Learned estimates of DFT results for real and hypothetical materials (not first-principles results)

With ML-r²SCAN+U+rVV10, we obtain for the (01-15) face of rhombohedral zinc ferrite (ZnFe<sub>2</sub>O<sub>4</sub>) (No. 160) (from the bulk band edges) an ionization potential (IP) of 6.15 eV.

Calculations on tetragonal BaMnSbF (102) (No. 129) (from the bulk band edges) with ML-hybrid DFT (HSE06) yield an ionization potential (IP) of 3.80 eV.

Calculations on rhombohedral BaThAs<sub>2</sub> (0001) (No. 166) (from the bulk band edges) with ML-hybrid DFT (HSE06) yield an ionization potential (IP) of 1.72 eV.

Calculations on the (112) surface of LuNbO4 (I41/a) (from the bulk band edges) with ML-hybrid DFT (HSE06) yield an ionization potential (IP) of 8.52 eV.